{"formula": "Ba3Sc2SnO8", "sg": "I4/mmm", "xc": "ML-r²SCAN", "estimated band gap [eV]": 3.6}
{"formula": "Sn2YSe4", "sg": "Fdd2", "xc": "ML-r2SCAN+rVV10", "estimated band gap [eV]": 0.0}
{"formula": "Ba9Mg3Ga2Ag4", "sg": "C222", "xc": "ML-r²SCAN", "estimated band gap [eV]": 0.0}
{"formula": "Ni6CuZn5", "sg": "Immm", "xc": "ML-r²SCAN", "estimated band gap [eV]": 0.0}
{"formula": "Y6P3SeS2", "sg": "C2/m", "xc": "ML-r²SCAN", "estimated band gap [eV]": 0.0}
{"formula": "Ta2BeNi3B5", "sg": "C2/m", "xc": "ML-r²SCAN", "estimated band gap [eV]": 0.0}
{"formula": "C15H16N4O", "sg": "P-1", "xc": "ML-r2SCAN+rVV10", "estimated band gap [eV]": 2.9}
{"formula": "Ag3Fe2Al4", "sg": "P-3m1", "xc": "ML-r²SCAN", "estimated band gap [eV]": 0.0}